Values estimated by a neural network for materials that may not exist

Calculations on 6H-SiC (0001) covered by MoRh3 with ML-r²SCAN yield an interface energy of 0.24 J/m². With ML-r²SCAN, we obtain for β-Ga2O3 (-201) covered by MgPd an interface energy of -1.34 J/m². Calculations on 4H-SiC (0001) covered by ZrRu with ML-r²SCAN yield an interface energy of 1.94 J/m². Calculations on β-Ga2O3 (100) covered by ScPt with ML-r²SCAN yield an interface energy of -3.23 J/m².